Estimates, from a fitted model

# ML-estimated enthalpy of formation [eV/at.]; ML-estimated polycrystalline bulk modulus [GPa]
Ta2Ru3N2 is -0.61 330
PBiSe3 (No. 14) is -0.22 32
KBa2AlSi3O10 is -3.27 74
Te3S2 is 0.00 18
GdTmO3 is -3.87 150
Pr2Co3Sb4O12 is -1.99 71
TiAl2Cu is -0.40 110
TiGe is -0.68 130
Ag8SnTe6 (No. 216) is -0.17 42
DyBr3O9 is -0.66 36
SnSi3 (No. 221) is 0.23 80
lanthanum gadolinium oxide is -3.78 130
Cd3AsS4Br is -0.61 35
As2Cl5O4 (No. 1) is -0.73 9
CoGe3 is -0.11 120
BaMn2CuMo2F16 is -2.83 40
lithium gadolinium fluoride (No. 174) is -4.03 79
CoPb is 0.14 100
Hg2Br2O7 is -0.18 32
Hf3Si2Os9Pd2 is -0.49 290
Co2BrAl (No. 225) is -0.47 76
YbNiGe is -0.72 100
Ca(CsO)2 is -2.03 36
Eu6Ga4Sn4Ge3S22 is -1.20 40
Sr7CeGe2O5 is -2.29 62
Ba9Zr3Al16 is -0.33 44
Zn7Ni3 is -0.22 120
Zr6Mn23 (No. 225) is -0.18 130
PH4ReO4 is -1.31 24
LiNdF4 is -4.04 78
YbErO3 is -3.87 160
CeHf2 is -0.08 62